# Properties predicted by machine learning for known or invented materials

formula	functional	remark	work of separation [J/m²]
La<sub>2</sub>GeI<sub>2</sub> (2L)	ML-r2SCAN+rVV10	this method failed a lab check	0.197